ML estimates for possibly hypothetical materials:

When Ti8Al36In4SbAs12 [Pmmm] is calculated with ML-DFT (r2SCAN), the elastic shear modulus is 52 GPa.
We ran ML-r²SCAN+rVV10 with HSE06 band edges on Se on Po's site in MnPo3Se4 [Pmn21] (remark: further charges may be stable) and found that its ε(0/+) − E_v is 0.2 eV.
When Au1 O6 Y3 [C2/m] is calculated with ML-DFT (r2SCAN), the elastic shear modulus is 57 GPa.
We ran ML-DFT (r2SCAN) on AlCrGe [I4/mmm] and found that its estimated energy gap is 0.0 eV.
We ran ML-HSE06 on a learned potential's paths on O migration by the vacancy mechanism in Ca6HfO8 [I-4] (charge: -2, path: the easiest) and found that its migration barrier E_m is 1.5 eV.
We ran ML-DFT (r2SCAN) on amorphous Al43Mg31S18Ti8 oxide (remark: a learned potential made the glass) and found that its estimated bandgap with tail states is 3.3 eV.
We ran ML-hybrid DFT (HSE06) on Br1 H2 La1 O2 [P21/m] and found that its ε_inf is 3.4.
When C:H glass (24 at.% H, density 1.728 g/cm³) is calculated with ML-r²SCAN+rVV10 (remark: a learned potential made the glass), the tensile modulus is 122 GPa.